Machine-learning estimates for known or invented materials

Calculations on the (310) face of spinel CuZr2S4 with ML-DFT-r2SCAN yield a work function φ of 4.53 eV.

With ML-r2SCAN+rVV10, we obtain for the (130) face of CaCuNi4 in Cmcm a work function φ of 3.83 eV.

With ML-r2SCAN+rVV10 with HSE06 band edges, we obtain for YPd3(110) (Pm-3m) on GaAs(110) (F-43m) (remark: this method failed a lab check) a φ_Bn of 0.89 eV.

With ML-r2SCAN+rVV10, we obtain for Rb2TeSe2 in Immm (temperature: 300) a r2SCAN-BTE orientationally averaged lattice thermal conductivity at 300 K in the isotopically pure limit of 0.93 W/mK.

With ML-r2SCAN with hybrid band edges, we obtain for a-Ta0.6Sc0.4O2.1/4H-SiC (remark: a learned potential made the glass; this method failed a lab check) a CBO (Ta0.6Sc0.4O2.1 − 4H-SiC) of 0.42 eV.

Calculations on Ta5Zn7Si3Pt in I4cm with ML-DFT-PBEsol yield a bulk modulus of 176 GPa.

Calculations on the a-Al2O3/BeW interface with ML-DFT-r2SCAN (remark: a learned potential made the glass) yield a work of separation W_sep without relaxation of 2.52 J/m2.

With ML-r2SCAN+U and HSE06, we obtain for InCrSbO6 in P42nm an ε_s of 20.1.

With ML-HSE06+SOC, we obtain for the junction between InAsP (P fraction 0.4375) and AlSb on a (001) InAs substrate (remark: this method failed a lab check) a VBO (InAs0.5625P0.4375 − AlSb) of -0.35 eV.

Calculations on La2MoGe2 in C2/m with ML-DFT-r2SCAN yield a formation energy from the elements of -0.64 eV per atom.

With ML-r2SCAN+rVV10, we obtain for a neutral Te vacancy in ordered Zn0.5Hg0.5Te in Pmc21 (Te-rich regime) a defect formation energy of 1.70 eV.

With ML-DFT-r2SCAN, we obtain for an amorphous SiO2–HfO2 dielectric stack incorporating an interlayer of zirconium oxide (remark: a learned potential made the glass; this method failed a lab check; the HfO2 is largely crystalline) a V_t shift of -0.091 V.

With ML-r2SCAN+rVV10, we obtain for Y2NiSb4 in Cmmm a formation energy from the elements of -0.78 eV per atom.

Calculations on ScWN in P4/nmm with ML-PBEsol+SOC yield a room-temperature resistivity of 18.9 micro-ohm cm.

With ML-DFT-r2SCAN, we obtain for CaTe2O5 in P21/c a bulk modulus of 29.6 GPa.

Calculations on the (11-20) face of Sr3B4PdAu7 in R3m with ML-DFT-r2SCAN yield a surface energy per unit area of 0.87 J/m2.

Calculations on amorphous Mo44Y20Zr30Al6 with ML-DFT-r2SCAN (remark: a learned potential made the glass) yield an E_form of 0.18 eV per atom.

Calculations on FePdP in F-43m with ML-DFT-r2SCAN yield a room-temperature resistivity of 35.3 micro-ohm cm.

Calculations on Mo4ReSi3 in I4/mcm with ML-DFT-r2SCAN yield a shear modulus μ of 123 GPa.

Calculations on AlPd on amorphous SiO2 with ML-DFT-r2SCAN (remark: a learned potential made the glass; this method failed a lab check) yield an effective work function (EWF) of 4.20 eV.

With ML-DFT-r2SCAN, we obtain for LaSi/GaAs(001) an interfacial energy of -0.82 J/m2.

With ML-DFT-r2SCAN, we obtain for K6Ba4Ca3ZnH22 in P21/m (temperature: 300) a r2SCAN-BTE orientationally averaged lattice thermal conductivity at 300 K in the isotopically pure limit of 1.83 W/mK.

With ML-r2SCAN+U+rVV10, we obtain for InC4O4·6H2O in P21/c an effective mass of holes of 10.6 m0.

With ML-DFT-r2SCAN, we obtain for the (131) face of RbLiRe2O8 in C2/m a surface energy per unit area of 0.17 J/m2.